Estimates for ideal, clean interfaces

Calculations on P63/mmc Zn (0001)/Pm-3m KMgH3 (110) with ML-estimated r2SCAN+rVV10 (remark: this method failed a lab check: work of separation) yield a W_sep of 0.67 J/m².

With ML-estimated r2SCAN+rVV10, we obtain for Fd-3m PrPt2(100) on I4/m Hf5Te4(100) a W_sep of 1.58 J/m².

With ML-estimated r2SCAN+rVV10, we obtain for Fm-3m Fe3Al (100)/Cmcm CaAg (001) a W_sep of 2.01 J/m².

Calculations on I41/amd Zr9S2 (001)/Fddd InOF (011) with ML-estimated r2SCAN+rVV10 (remark: this method failed a lab check: work of separation) yield a W_sep of 3.81 J/m².

With ML-estimated r2SCAN+rVV10, we obtain for Fm-3m Cu(111) on Fddd TiGe2(111) a W_sep of 2.18 J/m².

With ML-estimated r2SCAN+rVV10, we obtain for Fddd Sc2Se3 (001)/P-4m2 CdZnTe2 (100) [zincblende (110)] a W_sep of 0.38 J/m².

Calculations on Fm-3m Pt (111)/Fm-3m SrCl2 (111) with ML-estimated r2SCAN+rVV10 (remark: this method failed a lab check: work of separation) yield a W_sep of 0.81 J/m².

With ML-estimated r2SCAN+rVV10, we obtain for Os (0001) bonded to Co2Si-structured Ni2Si (100) (remark: this method has passed no lab check, and failed one on pairs that react) a W_sep of 4.42 J/m².